Learned estimates of DFT results for materials that may not exist (not first-principles results):

Compound, Symmetry, System, Theory, Remark, Result
lanthanum strontium iridium silicide LaSrIr₂Si₂, P4mm, -, ML-r²SCAN+rVV10, -, intraband plasma frequency 3.13 eV
a-(HfO₂)₀.₅₅₇(ZnO)₀.₃₅(Ga₂O₃)₀.₀₇₁(In₂O₃)₀.₀₂₂, -, -, ML-r²SCAN+rVV10, a learned potential made the glass, gravimetric density 7.88 g cm⁻³
a-(Ta₂O₅)₀.₃₄₂(ZnO)₀.₄₈₃(SrO)₀.₁₇₄, -, -, ML-r²SCAN+rVV10, a learned potential made the glass, modulus of elasticity 87 GPa
TiSi(001)/AlWO₄(20-1) Schottky contact, -, -, ML-r²SCAN+rVV10 with HSE06 band edges, this method failed a lab check, ΦBn 0.32 eV
strontium magnesium nitride Sr₂MgN₃, Imm2, -, ML-r2SCAN, -, intraband plasma frequency 2.06 eV
SrYFe26Au6, P4/mmm, -, ML-r2SCAN, -, K0 129 GPa
Zr₇Co₆ intermetallic, R-3m, (0001) surface plane, ML-r2SCAN, -, meta-GGA (r2SCAN) adsorption energy for *H -1.04 eV
GaO₁₂Ru₄Sb, P2, -, ML-r²SCANh, -, E_f -1.36 eV per atom
K2AcScTe4, P2/m, -, ML-HSE06, -, predicted bandgap 1.90 eV
a-Ge₅As₂₂Se₂₀S₅₃ (at.%), -, -, an ML model of a learned potential, -, specific mass 3.04 g cm⁻³
Y₄Ru₅Pt intermetallic, P4/mmm, -, ML-r2SCAN, -, E_f -0.31 eV per atom
amorphous Al44Nb26Mg17Hf13 oxide, -, -, ML-r²SCAN+rVV10, a learned potential made the glass, gravimetric density 4.70 g cm⁻³
SrPaRh intermetallic, Pnma, (101) surface plane, ML-r2SCAN, -, work function Φ 2.65 eV
a-B₀.₅₆Zr₀.₄₄O₁.₀₄₇N₀.₄₄₉, -, -, ML-r²SCAN+rVV10, a learned potential made the glass, modulus of elasticity 107 GPa
TiFe₂Rh intermetallic, P4/mmm, (110) surface plane, ML-r2SCAN, -, surface energy per unit area 2.33 J/m²
R-3m Bi2Te2S(0001) on Pm-3m BaZrO3(110), -, -, ML-r²SCAN+rVV10 with HSE06 band edges, -, valence band offset of the film with respect to the substrate 1.63 eV
barium aluminum phosphide Ba₃Al₂P₄, C2/c, (001) surface plane, ML-r²SCAN+U, -, surface energy per unit area 0.61 J/m²
Y₂AlSn intermetallic, P2₁/m, -, ML-r2SCAN, -, bulk resistivity at room temperature 41.3 μΩ cm
BrO₂PbSb, P2₁/m, -, ML-r²SCAN+rVV10, -, electron effective mass m* 0.53 mₑ
hafnium nitride Hf₅N₈, P2/m, -, ML-r2SCAN, -, K0 197 GPa
HfPt₃/ZnTe(110) interface, -, -, ML-r2SCAN, -, interface energy 1.26 J/m²
ordered Hg₀.₅Mg₀.₅Te₀.₂₅Se₀.₇₅ (11-1), C2, -, ML-r²SCAN+rVV10, -, surface energy per unit area 0.42 J/m²
CrGeLiO₄, P4₁22, -, ML-r2SCAN, -, high-frequency relative permittivity 3.93
a-(Nb₂O₅)₀.₇₂(Al₂O₃)₀.₂₈, -, -, ML-r²SCAN with HSE06's shift, a learned potential made the glass; this method failed a lab check, predicted band gap energy by the Tauc method 4.27 eV